Surrogate-model predictions

GaN, pair made of an O interstitial and C on the N site by surrogate DFT-HSE06 => pairing energy (> 0 is attractive) for C_N^0 + O_i^+ → (C_N-O_i)^+ 1.97 eV
ordered Hf0.5Zr0.5O2 (Pc), pair made of a Hf-site vacancy and Ge on the Zr site, an ordered alloy by surrogate DFT-HSE06 => pairing energy (> 0 is attractive) for neutral defects 0.6 eV
zircon-type ZrSiO4, pair made of a Zr-site vacancy and C on the Si site by surrogate DFT-HSE06 => pairing energy (> 0 is attractive) for C_Si^0 + V_Zr^0 → (C_Si-V_Zr)^0 1.08 eV
4H-SiC (P63mc), Co on Si's site next to N on C's site by ML-estimated DFT-HSE06 => pairing energy (> 0 is attractive) for Fermi energy at the conduction band edge 1.67 eV
CuAu-I ordered In0.5Ga0.5As, pair made of a Na interstitial and an In-site vacancy, an ordered alloy by ML-estimated DFT-HSE06 => pairing energy (> 0 is attractive) for V_In^2- + Na_i^+ + e⁻ → (V_In-Na_i)^2- 1.03 eV
C (Fd-3m), pair made of Li at a substitutional site and Al at a substitutional site by ML-DFT-HSE06 => pairing energy (> 0 is attractive) for Al_C^- + Li_C^- → (Al_C-Li_C)^2- 2.9 eV
AlN, pair made of Mn on the Al site and Ge on the Al site by ML-DFT-HSE06 => pairing energy (> 0 is attractive) for Fermi energy at mid-gap 0.6 eV
beta-Ga2O3 (C2/m), Zr on Ga's site next to interstitial vanadium (V, which isn't a vacancy) by ML-estimated DFT-HSE06 => pairing energy (> 0 is attractive) for Zr_Ga^+ + vanadium_i^+ → (Zr_Ga-vanadium_i)^2+ -0.33 eV